| Crystal | Functional | Remark | Result |
|---|---|---|---|
| tetragonal CdZnTe2(100) [zincblende (110)] on orthorhombic gadolinium aluminate (001) | ML-r2SCAN+rVV10 with HSE06 band edges | 4f levels left out | valence band offset ΔEv (positive if lower in GdAlO3) 2.76 eV |
| cubic zinc selenide (110) on tetragonal AlInP2(112) [zincblende (110)] | ML-r2SCAN+rVV10 with HSE06 band edges | - | valence band offset ΔEv (positive if lower in AlInP2) -0.33 eV |
| R3m BaTiO3(11-20) on P63/mmc Zr2N2S(0001) | ML-r2SCAN+rVV10 with HSE06 band edges | - | valence band offset ΔEv (positive if lower in Zr2N2S) -2.50 eV |
| cubic cadmium selenide (100) on β-K2SO4(010) | ML-r2SCAN+rVV10 with HSE06 band edges | - | valence band offset ΔEv (positive if lower in K2SO4) 2.62 eV |
| Pna21 BiInO3(110) on P42/ncm AuBr(001) | ML-r2SCAN+rVV10 with HSE06 band edges | - | valence band offset ΔEv (positive if lower in AuBr) -0.57 eV |
| antifluorite lithium oxide (111) on trigonal Hf2N2S(0001), lattice match 2 | ML-r2SCAN+rVV10 with HSE06 band edges | - | valence band offset ΔEv (positive if lower in Hf2N2S) -1.24 eV |
| orthorhombic CsCuO(110) on cubic germanium(110), lattice match 2 | ML-r2SCAN+rVV10 with HSE06 band edges | - | valence band offset ΔEv (positive if lower in Ge) -0.52 eV |
| tetragonal Sr4As2O(101) on tetragonal InGaAs2(100) [zincblende (110)] | ML-r2SCAN+rVV10 with HSE06 band edges | - | valence band offset ΔEv (positive if lower in InGaAs2) -0.15 eV |
| monoclinic ScAl3N4(010) [wurtzite (11-20)] on rhombohedral cesium germanium iodide (11-20), lattice match 2 | ML-r2SCAN+rVV10 with HSE06 band edges | - | valence band offset ΔEv (positive if lower in CsGeI3) -1.45 eV |
| monoclinic Ba2Bi2O5(10-1) on hexagonal cadmium sulfide (11-20) | ML-r2SCAN+rVV10 with HSE06 band edges | - | valence band offset ΔEv (positive if lower in CdS) 0.22 eV |
| cubic indium oxide (110) on tetragonal manganese dioxide (110) | ML-r2SCAN+rVV10 with HSE06 band edges | - | valence band offset ΔEv (positive if lower in MnO2) -0.19 eV |
| rock-salt thulium nitride (100) on cubic silicon(110) | ML-r2SCAN+rVV10 with HSE06 band edges | 4f levels left out | valence band offset ΔEv (positive if lower in Si) -0.51 eV |
| tetragonal palladium(II) selenide (001) on fluorite thorium dioxide (110) | ML-r2SCAN+rVV10 with HSE06 band edges | - | valence band offset ΔEv (positive if lower in ThO2) 1.52 eV |
| R-3m CuRhO2(10-11) on Pca21 HfO2(210) | ML-r2SCAN+rVV10 with HSE06 band edges | - | valence band offset ΔEv (positive if lower in HfO2) 1.69 eV |
| cubic lithium chloride (100) on cubic indium phosphide (110) | ML-r2SCAN+rVV10 with HSE06 band edges | - | valence band offset ΔEv (positive if lower in InP) -2.76 eV |
| Pm-3m SrTiO3(110) on P212121 GeF2(011), fit 2 | ML-r2SCAN+rVV10 with HSE06 band edges | - | valence band offset ΔEv (positive if lower in GeF2) -0.41 eV |
| cubic ruthenium monosilicide (100) on tetragonal boron arsenate (100) | ML-r2SCAN+rVV10 with HSE06 band edges | - | valence band offset ΔEv (positive if lower in BAsO4) 5.50 eV |
| monoclinic Ga4GeO8(001) on M'-GdTaO4(001) | ML-r2SCAN+rVV10 with HSE06 band edges | 4f levels left out | valence band offset ΔEv (positive if lower in GdTaO4) -0.09 eV |
| hexagonal aluminum nitride (11-20) on tetragonal bismuth oxyselenide (112), lattice match 2 | ML-r2SCAN+rVV10 with HSE06 band edges | - | valence band offset ΔEv (positive if lower in Bi2O2Se) -1.06 eV |
| C2/c Y2MoO6(100) on F-43m BeSe(110) | ML-r2SCAN+rVV10 with HSE06 band edges | - | valence band offset ΔEv (positive if lower in BeSe) -1.97 eV |
| fluorite calcium fluoride (111) on rhombohedral manganese titanate (01-12) | ML-r2SCAN+rVV10 with HSE06 band edges | - | valence band offset ΔEv (positive if lower in MnTiO3) -4.38 eV |
| Fd-3m Gd2Ti2O7(110) on Pm-3m SrTiO3(110), fit 2 | ML-r2SCAN+rVV10 with HSE06 band edges | 4f levels left out | valence band offset ΔEv (positive if lower in SrTiO3) -0.56 eV |
| titanium dioxide (110) (P42/mnm) on tetragonal Rb2CaH4(001) | ML-r2SCAN+rVV10 with HSE06 band edges | - | valence band offset ΔEv (positive if lower in Rb2CaH4) -2.00 eV |
| C2/m Ga4GeO8(20-1) on Pn-3m Cu2O(110) | ML-r2SCAN+rVV10 with HSE06 band edges | - | valence band offset ΔEv (positive if lower in Cu2O) -3.64 eV |